Zr0.39B0.39La0.22O0.99N0.47 glass by ML-r2SCAN meta-GGA (remark: a learned potential made the glass) → static relative permittivity 19.0